Estimates, from a fitted model

The room-temperature ML-estimated dielectric constant of YbZn4GaGe2O11 is 23.

The room-temperature ML-estimated dielectric constant of GePbSeO6 is 19.

The room-temperature ML-estimated dielectric constant of CoAsMoO6 is 14.

The room-temperature ML-estimated dielectric constant of Ca3Ga0.08CoRh0.92O6 is 13.

The room-temperature ML-estimated dielectric constant of Na5Li3Pr2Te7 is 17.

The room-temperature ML-estimated dielectric constant of Rb4Ca6Zn9W3O26 is 17.

The room-temperature ML-estimated dielectric constant of SrYb2Si3S10 is 7.1.